Properties predicted by machine learning for possibly hypothetical materials (not first-principles results):

Formula  Space group  Method  Predicted band gap Eg [eV]
tetragonal ordered ZnSi0.5Ge0.5Sb2  No. 139  ML-HSE06  0.00
orthorhombic C6H6MnO6S  No. 62  ML-HSE06  3.57